Estimates for ideal, clean interfaces

Within ML-r²SCAN+rVV10, an orthorhombic YSi(111)/cubic Fe(111) junction is found to have a work of separation of 3.14 J/m2.
Within ML-r²SCAN+rVV10, Al(111)/Ti-terminated Ti3SiC2(0001) (remark: this method has passed no lab check, and failed one on pairs that react) is found to have a work of separation of 3.69 J/m2.